lutetium orthovanadate [I41/amd], molybdenum substituting for vanadium
functional: ML-DD-RSH-CAM
remark: further charges may be stable
(0/+1) level relative to the valence band maximum: 4.5 eV

1L arsenene in contact with Bi(0001)
functional: ML-r2SCAN+rVV10
energy per unit area to separate the interface into unrelaxed slabs: 0.3 J m-2

TlPt2Se3 [P-3m1], fluorine substituting for selenium, at the chemical potential limit most favorable to the defect
functional: ML-r2SCAN with HSE06 band edges
remark: further charges may be stable
ΔHf (EF = E_VBM + Eg/2): 1.5 eV

Bi4SbO4Cl [C2/m]
functional: ML-r2SCAN+D4
predicted band gap: 0.1 eV

Cs3AsO3 [P213], T = 300 K
functional: ML-r2SCAN+rVV10
lattice thermal conductivity without isotope scattering: 0.5 W/m-K

Ca4C2IBr3N4 [P422]
functional: ML-r2SCAN+rVV10
effective mass of electrons: 0.8 m₀

Zn2Si3CN4 [Cmc21]
functional: ML-DFT (r2SCAN)
effective mass of electrons: 0.4 m₀

LaOF [P4/nmm], O on F's site
functional: ML-hybrid DFT (HSE06)
remark: further charges may be stable
(-1/0) level relative to the valence band maximum: 1.0 eV

YAgS2 [P212121], barium substituting for silver
functional: ML-hybrid DFT (HSE06)
remark: further charges may be stable
(0/+1) level relative to the valence band maximum: 2.4 eV

a-Ga58Si32As10
functional: ML-r2SCAN+D3
remark: a learned potential made the glass
energy of formation: -0.4 eV per atom

InAs0.1875P0.8125/In0.5Al0.5As0.5P0.5 on InAs(001)
functional: ML-HSE06 with spin–orbit coupling
remark: this method failed a lab check
conduction band step from InAs0.1875P0.8125 to In0.5Al0.5As0.5P0.5: 0.5 eV

Sc2V3Ge4 [P-62m]
functional: ML-DFT (r2SCAN)
predicted band gap: 0.0 eV

cubic ScAs(100) on monoclinic GdNbO4(010)
functional: ML-r2SCAN+rVV10 with HSE06 band edges
remark: this method failed a lab check; 4f levels left out
barrier height ΦBn: 0.7 eV

MgAu3Al5 [P4/nmm]
functional: ML-DFT (r2SCAN)
predicted band gap: 0.0 eV

Ta2NbCuTe6AsO5 [P42nm]
functional: ML-hybrid DFT (HSE06)
predicted band gap: 0.0 eV

ScFe2NiC [P4/mmm], (113) surface
functional: ML-RPBE
E_ads(O) from RPBE: -1.7 eV

a-(MgO)0.51(SiO2)0.33(SrO)0.16
functional: ML-hybrid DFT (HSE06)
remark: a learned potential made the glass
predicted Eg including tail states: 5.2 eV

DyCuZnGa2 [I4mm]
functional: ML-DFT-PBEsol
compression modulus: 98 GPa

SrTh3N4 [Pm-3m], (100) surface
functional: ML-DFT (r2SCAN)
vacuum work function: 1.9 eV

Cs3Sb3C3SeS2 [P21]
functional: ML-r2SCAN and r2SCAN+rVV10
static k value: 9

amorphous Si60Ta25Al11Cu4 oxynitride with 50% N
functional: ML-r2SCAN+rVV10
remark: a learned potential made the glass
formation energy E_f: -2.0 eV per atom

SrCd(SeO3)2 [P21/c]
functional: ML-DFT (r2SCAN)
average lattice thermal conductivity κL at room temperature without isotope scattering (Boltzmann transport equation, r2SCAN): 1.3 W/m-K

a-Si0.9Ta0.1O1.594N0.304
functional: ML-r2SCAN+rVV10
remark: a learned potential made the glass
elastic modulus: 88 GPa

YRu4Ca2 [P42/mnm]
functional: ML-DFT (r2SCAN)
G: 36 GPa

Ba2La4ZnPtO10 [Cmmm]
functional: ML-r2SCAN+U
remark: without LO-TO splitting
top zone-centre optical mode: 693 cm^-1

Nb3Sn in contact with Si(100), with segregated Pt
functional: ML-DFT (r2SCAN)
interface energy: 0.1 J m-2

La2AgSbS5 [Cmc21]
functional: ML-DFT (r2SCAN)
ΔHf: -1.4 eV per atom

Ti7Nb7Sn6 [Cmcm]
functional: ML-DFT (r2SCAN)
mean linear CTE at room temperature: 8 ppm/K

amorphous SiO2/HfO2 with an oxide layer of 75% Gd and 25% Nb
functional: ML-DFT (r2SCAN)
remark: a learned potential made the glass; this method failed a lab check; the HfO2 is largely crystalline
threshold voltage shift: -0.30 V

Au(001)–TiC(110) (rock salt structure) interface
functional: ML-r2SCAN+rVV10
remark: this method failed a lab check
ideal work of separation (W_sep): 2.9 J m-2

cubic SrTiO3(100)/InSe(0001) (P-6m2) heterojunction, fit 2
functional: ML-r2SCAN+rVV10 with HSE06 band edges
valence band step from InSe to SrTiO3: -1.1 eV

NiCrF5 [C2/c]
functional: ML-r2SCAN+U
ΔHf: -2.7 eV per atom